Note: every value here is a machine-learned estimate of the named method's result; none was calculated or measured. Some random noise has been added.

With surrogate r2SCAN, the segregation energy (final minus initial energy as the dopant leaves the semiconductor interior for the best interface site) for the Sb (arsenic type)/Si(110) interface with the Al_i defect (remark: an idealized interface) is about -2.80 eV.
Based on surrogate HSE06, the neutral-interstitial binding energy for interstitial O trapped by a vacancy decorated with one Zn on adjacent substitutional sites in silicon is estimated at 2.66 eV.
If surrogate r2SCAN is used for Sb on the Si sublattice at the plane of contact between Mo3Si and Si(110) (remark: an idealized interface), the resulting solute segregation energy (energy with the dopant at its preferred interface site less that with it in the semiconductor) is about -1.01 eV.
Evaluating the binding energy (drop in energy from two distant neutral defects to one neutral pair) for monolayer MoSe2 containing substitutional P on the Se site and an adsorbed Fe atom as nearest neighbours with surrogate HSE06 gives about 1.67 eV.
The surrogate r2SCAN data give the relaxed work of adhesion for Ir(111) on Fe2P-type Pd2Si(0001) with 6.5e14 C atoms per square centimetre trapped beneath the film (remark: not checked against measurements) as 2.1 J/m².
Within surrogate HSE06, the complex binding energy (sum of the two neutral formation energies minus that of the neutral pair) for H substituting for O adjacent to Sc at an interstitial site in bixbyite Sc2O3 comes to about 1.0 eV.
In this work, the binding energy (neutral pair relative to its separate neutral parts, positive if bound) for substitutional C on the Zr site in the first coordination shell of Ru at an interstitial site in monoclinic ZrO2 at the surrogate HSE06 level is 2.9 eV.
For an interface holding a sheet density of 4.8e14 Ti atoms per cm² between In(101) and Ni2Si(210) (Co2Si structure) (remark: not checked against measurements), we find the surrogate r2SCAN interfacial work of separation to be 2.2 J/m2.
For an extra Cr atom on the monolayer and substitutional Si on the Te site in adjacent positions in the monolayer MoTe2 lattice, the surrogate HSE06 binding energy (drop in energy from two distant neutral defects to one neutral pair) is 1.5 eV.
Surrogate r2SCAN+rVV10 puts the relaxed separation work for Rh(001) bonded to Sc2O3(110) (bixbyite structure) with S impurities at 5.9e14 cm⁻² in between (remark: this method failed a lab check: a work of adhesion's change between two substrates) at about 0.62 J/m².
The surrogate r2SCAN interfacial segregation energy for one Sb atom in place of a host Si atom at the Si(001) face beneath a layer of amorphous Al0.6Ti0.4O1.7 (remark: an idealized interface; a learned potential made the glass) is about -0.3 eV.
Within surrogate HSE06, the binding energy (separated minus paired, all defects neutral) for Br occupying one Ge site as a nearest neighbour of the O_i defect in SiGe (F-43m) comes to 2.8 eV.
Question: For Ge containing a single Al interstitial attached to the Ga3V cluster, what is the neutral-interstitial binding energy in surrogate HSE06? Answer: about 4.18 eV.
